Estimated by a model fitted to DFT

[estimated r2SCAN] BN in P63/mmc, Pd migration by the interstitial mechanism, hexagonal, charge +2: activation energy for migration = 0.34 eV
[estimated HSE06] YOF, +5 state of Ta_i, rhombohedral: activation energy for migration = 2.31 eV
[ML-estimated r2SCAN] ZrO2 in P42/nmc, Na migration by the interstitial mechanism, tetragonal, charge +1: activation energy for migration = 1.97 eV
[surrogate r2SCAN] BAs, +2 state of Ti_B with a neighbouring V_B, zinc-blende: migration barrier = 3.99 eV
[estimated HSE06] zinc-blende GaAs, Cl_As bound to a nearest-neighbour As vacancy [+3]: long-range migration barrier = 2.34 eV
[ML-predicted HSE06] CdTe, P interstitial with charge +1, zinc-blende: diffusion barrier = 0.58 eV
[ML-estimated r2SCAN] C in Fd-3m, Hf migration by the interstitial mechanism, diamond-cubic, charge +2: migration energy = 2.85 eV
[estimated r2SCAN] Al2O3 in C2/m, diffusing N interstitials in the +3 charge state, θ-phase: activation energy for migration = 1.28 eV
[ML-predicted r2SCAN] ZnSe in F-43m, migration of interstitial W, zinc-blende, charge +6: diffusion barrier = 2.06 eV
[ML-estimated HSE06] ZnTe in F-43m, Hf migration by the interstitial mechanism, zinc-blende, charge +2: migration barrier = 1.53 eV
[ML-predicted HSE06] GaP, Ge interstitial with charge +1, zinc-blende: migration barrier = 1.08 eV
[ML-estimated HSE06] SiC in F-43m, H on C moving with a neighbouring V_C in the +1 charge state, 3C: long-range migration barrier = 2.39 eV
[estimated HSE06] MgO in Fm-3m, Fe_Mg–V_Mg complex with charge 0, rock-salt: migration energy = 2.6 eV
[surrogate r2SCAN] Ga2O3 in C2/m, substitutional Mo on the Ga sublattice diffusing with a Ga vacancy, q = 0, β-phase: diffusion barrier = 2.76 eV
[surrogate r2SCAN] β-Si3N4, Zn_int(0): long-range migration barrier = 0.12 eV
[ML-predicted r2SCAN] TiO2 in P42/mnm, interstitial gold diffusion, rutile, charge -1: long-range migration barrier = 1.13 eV
[surrogate r2SCAN] ZrSiO4, As_int, q = -1, zircon-type: migration barrier = 0.61 eV
[estimated r2SCAN] GeO2 in P42/mnm, migration of interstitial Mn, rutile, charge +2: long-range migration barrier = 0.48 eV
[estimated HSE06] Ge in Fd-3m, vacancy-mediated Ti_Ge (V_Ge partner) carrying total charge -2, diamond-cubic: migration enthalpy = 1.41 eV
[surrogate HSE06] SnO in P4/nmm, Hf migration by the interstitial mechanism, tetragonal, charge 0: kinetic barrier to long-range diffusion = 1.33 eV
[surrogate r2SCAN] hafnon, HfSiO4, +2 state of vacancy-assisted C on O sites (with V_O): migration enthalpy = 2.26 eV
[ML-predicted r2SCAN] bixbyite Sc2O3, Mo(i)^+3: energy barrier for diffusion (excluding formation) = 2.25 eV
[surrogate r2SCAN] CoSi2 in Fm-3m, Sn_Si bound to a nearest-neighbour Si vacancy, fluorite-type: migration enthalpy = 2.13 eV
[surrogate HSE06] AlAs in F-43m, Cd_Al with a neighbouring V_Al, q = -4, zinc-blende: diffusion barrier = 1.91 eV